Estimates from a network trained on simulations

[ML-r2SCAN+rVV10] CsICl2(10-11) on VO2(0001) (P63/mmc) (remark: this method failed a lab check): work of separation = 0.25 J/m²
[ML-r2SCAN+rVV10] SnYRbCl6 (space group P312): average electron effective mass = 2.42 m0
[ML-DFT-r2SCAN] ScGaO3 (space group P63/mmc): estimated E_gap = 3.53 eV
[ML-DFT-r2SCAN] Bi3O4I (space group I41/amd): average electron effective mass = 0.35 m0
[ML-DFT-r2SCAN] CrNiRh4Ga2 (space group P4/mmm), Ga and Ni on each other's sites, charge: 0: energy cost of swapping two nearby atoms = 0.32 eV
[ML-DFT-r2SCAN] K2CsRhF6 (space group Fm-3m): formation energy from the elements = -2.60 eV/atom
[ML-r2SCAN+rVV10] Tl(0001) on Sr2TiO4(001) (K2NiF4 structure) (remark: this method failed a lab check): work of separation = 0.56 J/m²
[ML-HSE06+SOC] In0.1875Al0.8125As0.625P0.375/In0.125Al0.875P0.875Sb0.125 heterojunction, (001) orientation, at the in-plane lattice constant of GaAs (remark: this method failed a lab check): valence band lineup (first layer measured from the second layer) = -0.05 eV
[ML-DFT-r2SCAN] C6H16O4SSn (space group P-1): ε∞ = 2.50
[ML-DFT-r2SCAN] YLaLiKSiO6 (space group P-1): incompressibility = 90 GPa
[ML-r2SCAN+U+rVV10] GaI3 (space group R-3), (10-14) face: surface energy σ = 0.15 J/m²
[ML-DFT-r2SCAN] Tb2RuAu6Al7Si2 (space group Cmmm): electron-phonon resistivity at 300 K = 18.9 μΩ-cm
[ML-r2SCAN+rVV10] V2CuO6 (space group P-1): hole effective mass = 6.1 m0
[ML-DFT-HSE06] BeSiP2 (space group I-42d), Al on the Si site (remark: further charges may be stable): transition level ε(0/-1) measured from the VBM = 0.06 eV
[ML-DFT-r2SCAN] Tc4SnN (space group P-6m2), (0001) surface: vacuum work function = 5.06 eV
[ML-r2SCAN+rVV10 with HSE06 band edges] Cmcm Hf3AlN(001) on I-42d AgAlTe2(101) (remark: this method failed a lab check): n-type Schottky barrier height = 0.85 eV